Compound & Symmetry & Method & Elastic constant (C66) [GPa] \\
\hline
tetragonal CoMo$_{5}$ & I4/mcm, tetragonal & ML-r2SCAN & 105.1 \\
Zn3V4(PS4)6 & P-1 & ML-r2SCAN+U & 18.2 \\
orthorhombic Na$_{5}$NCl$_{2}$ & Immm, orthorhombic & ML-r2SCAN & 14.7 \\
LaFeMo3Ir & P4/mbm & ML-r2SCAN & 48.4 \\
Y3Nb2Ga & P4/mmm & ML-r2SCAN & 38.8 \\
orthorhombic Ba$_{5}$O$_{3}$Se$_{2}$ & Immm, orthorhombic & ML-r2SCAN+rVV10 & 25.9 \\
monoclinic ZnTaAs$_{4}$ & P2/m, monoclinic & ML-r2SCAN & 54.1 \\
orthorhombic MnHf$_{2}$O$_{6}$ & Pbcn, orthorhombic & ML-r2SCAN+U & 114.4 \\
tetragonal BaRePdAs$_{2}$ & I$\bar{4}$m2, tetragonal & ML-r2SCAN & 39.6 \\
triclinic NiZn$_{4}$Ga$_{2}$ & P$\bar{1}$, triclinic & ML-r2SCAN & 44.0 \\
orthorhombic NaGaH$_{4}$ & Ama2, orthorhombic & ML-r2SCAN & 10.1 \\
orthorhombic CaPt & Pnma, orthorhombic & ML-r2SCAN & 34.2 \\
monoclinic C$_{2}$H$_{4}$N$_{8}$S$_{2}$Rb$_{2}$ & P2$_{1}$/c, monoclinic & ML-r2SCAN+rVV10 & 9.5 \\
monoclinic Sr$_{2}$BiGaO$_{6}$ & P2$_{1}$/c, monoclinic & ML-r2SCAN & 71.2 \\
monoclinic La$_{4}$Ni$_{3}$C$_{5}$ & C2/m, monoclinic & ML-r2SCAN & 24.4 \\
tetragonal Hf$_{4}$MnIr$_{5}$ & P4/mmm, tetragonal & ML-r2SCAN & 94.8 \\